{"compound": "Sr3MgZn5Cu15 intermetallic", "space_group": "Pmmm, no. 47", "method": "ML-DFT-r2SCAN", "ν": 0.33}
{"compound": "Cs2 F4 O1 Se1", "space_group": "Cmcm, no. 63", "method": "ML-r²SCAN+U", "ν": 0.32}
{"compound": "cesium rubidium thallium bromide CsRbTlBr3", "space_group": "P21/m, no. 11", "method": "ML-r²SCAN+rVV10", "ν": 0.33}
{"compound": "Sr2MgInBi4 intermetallic", "space_group": "I-4m2, no. 119", "method": "ML-r²SCAN+rVV10", "ν": 0.26}
{"compound": "Sr6Y2Zn4CuPd4", "space_group": "Cmc21", "method": "ML-DFT-r2SCAN", "ν": 0.33}
{"compound": "S2 Se2 Si1 W1", "space_group": "P-3m1, no. 164", "method": "ML-r²SCAN+rVV10", "ν": 0.23}
{"compound": "Pt3Pd7 intermetallic", "space_group": "Im-3m, no. 229", "method": "ML-DFT-r2SCAN", "ν": 0.36}
{"compound": "lanthanum copper selenide LaCuSe2", "space_group": "Cmcm, no. 63", "method": "ML-DFT-r2SCAN", "ν": 0.29}